O2PbRb2Se2Si (C2/m), (001) surface plane
functional: ML-r²SCAN+rVV10
ionization potential: 4.4 eV

ScLaB4 (Cmmm), (131) surface
functional: ML-RPBE
CH3 adsorption energy (RPBE): -0.1 eV

CaGdKO6W (F-43m)
functional: ML-r2SCAN
electron effective mass: 0.8 m0

interface between Bi (0001) and Sr-terminated orthorhombic perovskite-type SrHfO3 (101)
functional: ML-r²SCAN+rVV10
remark: this method failed a lab check
work of separation: 0.4 J m⁻²